# Learned estimates of DFT results for materials that may not exist (not calculations)

ML-r2SCAN+rVV10 gives the FeB-structured titanium monoboride (101)/titanium aluminide (101) interface (remark: this method failed a lab check) a W$_{sep}$ of 3.94 J/m^2.
ML-r2SCAN+rVV10 predicts that Al3Sc(111) on MoSi2(001) (molybdenum disilicide structure) (remark: this method failed a lab check) has a W$_{sep}$ of 2.72 J/m^2.
ML-r2SCAN+rVV10 predicts that the β-NaFeO2-structured lithium gallate (100)/tin(100) interface (remark: this method failed a lab check) has a W$_{sep}$ of 1.17 J/m^2.
ML-r2SCAN+rVV10 gives Ti(0001) on IrO2(110) (rutile structure) (remark: this method failed a lab check) a W$_{sep}$ of 6.14 J/m^2.
ML-r2SCAN+rVV10 predicts that the Mo-ended CuAl2-structured dimolybdenum boride (001)/iridium(111) interface (remark: this method failed a lab check) has a W$_{sep}$ of 6.03 J/m^2.
ML-r2SCAN+rVV10 predicts that Pd(111) on Ti-ended Ti2SnC(0001) (211 MAX structure) (remark: this method failed a lab check) has a W$_{sep}$ of 5.64 J/m^2.
ML-r2SCAN+rVV10 predicts that the β-NaFeO2-structured lithium gallate (010)/nickel monoaluminide (110) interface (remark: this method failed a lab check) has a W$_{sep}$ of 1.43 J/m^2.
ML-r2SCAN+rVV10 gives the fluorite-structured strontium fluoride (111)/Cu$_{3}$Au(111) interface (remark: this method failed a lab check) a W$_{sep}$ of 0.46 J/m^2.
ML-r2SCAN+rVV10 gives the Ti-ended 211 MAX-structured Ti$_{2}$SC(0001)/strontium(111) interface (remark: this method failed a lab check) a W$_{sep}$ of 2.00 J/m^2.
ML-r2SCAN+rVV10 gives the BaO-ended cubic perovskite-structured barium zirconate (001)/silver(111) interface (remark: this method failed a lab check) a W$_{sep}$ of 0.62 J/m^2.
ML-r2SCAN+rVV10 gives the Fe2P-structured palladium silicide (0001)/indium(101) interface (remark: this method failed a lab check) a W$_{sep}$ of 2.07 J/m^2.
ML-r2SCAN+rVV10 predicts that Ag(111) on Ta-ended TaB2(0001) (aluminium diboride structure) (remark: this method failed a lab check) has a W$_{sep}$ of 3.29 J/m^2.
ML-r2SCAN+rVV10 predicts that Sc(0001) on SiC(10−10) (4H structure) (remark: this method failed a lab check) has a W$_{sep}$ of 4.18 J/m^2.
ML-r2SCAN+rVV10 gives the ζ-Fe2N-structured divanadium carbide (111)/silver(111) interface (remark: this method failed a lab check) a W$_{sep}$ of 2.33 J/m^2.
ML-r2SCAN+rVV10 predicts that the scheelite-structured hafnium germanate (001)/rhenium(0001) interface (remark: this method failed a lab check) has a W$_{sep}$ of 1.67 J/m^2.
ML-r2SCAN+rVV10 predicts that the fluorite-structured thorium dioxide (110)/gold(001) interface (remark: this method failed a lab check) has a W$_{sep}$ of 0.91 J/m^2.
ML-r2SCAN+rVV10 gives the orthorhombic perovskite-structured lanthanum indate (100)/barium(110) interface (remark: this method failed a lab check) a W$_{sep}$ of 1.82 J/m^2.
ML-r2SCAN+rVV10 gives the SrO-ended cubic perovskite-structured strontium titanate (001)/strontium(111) interface (remark: this method failed a lab check) a W$_{sep}$ of 1.04 J/m^2.
ML-r2SCAN+rVV10 gives Sc(0001) on N-ended TaN(10−12) (tungsten carbide structure) (remark: this method failed a lab check) a W$_{sep}$ of 4.38 J/m^2.
ML-r2SCAN+rVV10 predicts that the Sn-ended 211 MAX-structured zirconium tin carbide (0001)/magnesium(0001) interface (remark: this method failed a lab check) has a W$_{sep}$ of 1.70 J/m^2.
ML-r2SCAN+rVV10 predicts that the thortveitite-structured yttrium disilicate (110)/CuPd(110) interface (remark: this method failed a lab check) has a W$_{sep}$ of 1.06 J/m^2.
ML-r2SCAN+rVV10 gives the rock salt-structured strontium oxide (001)/iron(110) interface (remark: this method failed a lab check) a W$_{sep}$ of 1.08 J/m^2.
ML-r2SCAN+rVV10 gives Fe(110) on TaSi2(11−21) (C40 structure) (remark: this method failed a lab check) a W$_{sep}$ of 4.23 J/m^2.
ML-r2SCAN+rVV10 gives the fluorite-structured cobalt disilicide (110)/lead(111) interface (remark: this method failed a lab check) a W$_{sep}$ of 1.57 J/m^2.
ML-r2SCAN+rVV10 predicts that the orthorhombic perovskite-structured lanthanum gallate (010)/tungsten(110) interface (remark: this method failed a lab check) has a W$_{sep}$ of 2.95 J/m^2.
ML-r2SCAN+rVV10 gives Pb(001) on TaN-ended TaN(10−11) (tungsten carbide structure) (remark: this method failed a lab check) a W$_{sep}$ of 1.48 J/m^2.
ML-r2SCAN+rVV10 gives the Ti-ended 211 MAX-structured titanium tin carbide (0001)/gold(111) interface (remark: this method failed a lab check) a W$_{sep}$ of 4.35 J/m^2.
ML-r2SCAN+rVV10 predicts that Mg(0001) on Na2O(111) (antifluorite structure) (remark: this method failed a lab check) has a W$_{sep}$ of 0.30 J/m^2.
ML-r2SCAN+rVV10 gives Tl(0001) on WSi-ended W5Si3(110) (W5Si3 structure) (remark: this method failed a lab check) a W$_{sep}$ of 1.87 J/m^2.
ML-r2SCAN+rVV10 predicts that Zn(0001) on TiSi2(001) (C54 structure) (remark: this method failed a lab check) has a W$_{sep}$ of 1.86 J/m^2.
ML-r2SCAN+rVV10 predicts that the baryte-structured barium sulfate (001)/copper(111) interface (remark: this method failed a lab check) has a W$_{sep}$ of 0.45 J/m^2.
ML-r2SCAN+rVV10 gives the C40-structured tantalum disilicide (10−11)/calcium(001) interface (remark: this method failed a lab check) a W$_{sep}$ of 2.08 J/m^2.